{"compound": "Na2U3V2O15", "space_group": "I41/amd, No. 141", "method": "ML-r2SCAN shifted to the HSE06 gap + spin-orbit coupling", "direct absorption edge (α = 1 μm⁻¹) [eV]": 3.9}
{"compound": "Y4ScMg3", "space_group": "P4/mmm, No. 123", "method": "ML-r2SCAN meta-GGA", "remark": "probably metallic, and in good metals electrons carry most of the heat", "glass limit of κ_lat [W/m-K]": 0.61}
{"compound": "Ge2H4AgN3S2", "space_group": "P21/c, No. 14", "method": "ML-r2SCAN + spin-orbit coupling", "spin-splitting coefficient α_CB [eV Å]": 0.000}
{"compound": "(1 0 0) CsAcMo2O8 surface", "space_group": "P2/c, No. 13", "method": "ML-r2SCAN meta-GGA", "estimated surface band gap [eV]": 4.1}